Surrogate-model predictions (not simulated directly).

When Na(110) deposited on W-terminated W2B(001) is calculated with ML-r2SCAN+rVV10 (remark: this method failed a lab check), the work of separation W_sep is 1.52 J/m².

We ran ML-r2SCAN+rVV10 on Ir(111) on TaN-ended Ta2N(10−11) (ε-Fe2N structure) (remark: this method failed a lab check) and found that its work of separation W_sep is 3.78 J/m².

We ran ML-r2SCAN+rVV10 on Au(001) deposited on Al-terminated Ti2AlC(0001) (remark: this method failed a lab check) and found that its work of separation W_sep is 3.21 J/m².

We ran ML-r2SCAN+rVV10 on Rh(001) deposited on Al2SiO5(001) (remark: this method failed a lab check) and found that its work of separation W_sep is 1.19 J/m².

When Re(0001) deposited on YB6(111) is calculated with ML-r2SCAN+rVV10 (remark: this method failed a lab check), the work of separation W_sep is 3.17 J/m².

When Cu(001) deposited on Mo-terminated MoC(0001) is calculated with ML-r2SCAN+rVV10 (remark: this method failed a lab check), the work of separation W_sep is 4.02 J/m².

When W(110) on Ta-ended TaB2(0001) (aluminium diboride structure) is calculated with ML-r2SCAN+rVV10 (remark: this method failed a lab check), the work of separation W_sep is 6.21 J/m².

We ran ML-r2SCAN+rVV10 on Co(0001) deposited on MoN-terminated MoN(11−20) (remark: this method failed a lab check) and found that its work of separation W_sep is 3.61 J/m².

We ran ML-r2SCAN+rVV10 on Pb(001) deposited on Ta-terminated tungsten carbide-structured TaN(10−11) (remark: this method failed a lab check) and found that its work of separation W_sep is 2.23 J/m².

When Pb(001) deposited on BaF2(110) is calculated with ML-r2SCAN+rVV10 (remark: this method failed a lab check), the work of separation W_sep is 0.23 J/m².

When Ni(001) on MoSi2(101) (molybdenum disilicide structure) is calculated with ML-r2SCAN+rVV10 (remark: this method failed a lab check), the work of separation W_sep is 4.56 J/m².

We ran ML-r2SCAN+rVV10 on Pt(111) deposited on α-cristobalite-structured SiO2(101) (remark: this method failed a lab check) and found that its work of separation W_sep is 0.39 J/m².

When TiN(001) on LaGaO3(120) (orthorhombic perovskite structure) is calculated with ML-r2SCAN+rVV10 (remark: this method failed a lab check), the work of separation W_sep is 1.24 J/m².

We ran ML-r2SCAN+rVV10 on CoAl(110) deposited on VB(111) (remark: this method failed a lab check) and found that its work of separation W_sep is 4.37 J/m².

When Sr(001) on MoO2(−101) (tugarinovite structure) is calculated with ML-r2SCAN+rVV10 (remark: this method failed a lab check), the work of separation W_sep is 2.05 J/m².

We ran ML-r2SCAN+rVV10 on CoAl(110) deposited on ZrN(001) (remark: this method failed a lab check) and found that its work of separation W_sep is 2.66 J/m².

When TiN(001) on MgCO3(10−14) (calcite structure) is calculated with ML-r2SCAN+rVV10 (remark: this method failed a lab check), the work of separation W_sep is 0.52 J/m².

We ran ML-r2SCAN+rVV10 on Cu3Au(111) deposited on GaN(11−20) (remark: this method failed a lab check) and found that its work of separation W_sep is 1.68 J/m².

We ran ML-r2SCAN+rVV10 on Cd(0001) deposited on CuAlO2(01−12) (remark: this method failed a lab check) and found that its work of separation W_sep is 0.65 J/m².

When Ta(110) deposited on SrO(110) is calculated with ML-r2SCAN+rVV10 (remark: this method failed a lab check), the work of separation W_sep is 1.95 J/m².

When Mo(110) deposited on MoSi2(101) is calculated with ML-r2SCAN+rVV10 (remark: this method failed a lab check), the work of separation W_sep is 4.60 J/m².

When Pb(001) deposited on TaN-terminated Ta2N(10−11) is calculated with ML-r2SCAN+rVV10 (remark: this method failed a lab check), the work of separation W_sep is 1.33 J/m².

When Pb(001) deposited on LiYF4(112) is calculated with ML-r2SCAN+rVV10 (remark: this method failed a lab check), the work of separation W_sep is 0.24 J/m².

When CuPd(110) deposited on Sn-terminated Ti2SnC(0001) is calculated with ML-r2SCAN+rVV10 (remark: this method failed a lab check), the work of separation W_sep is 2.95 J/m².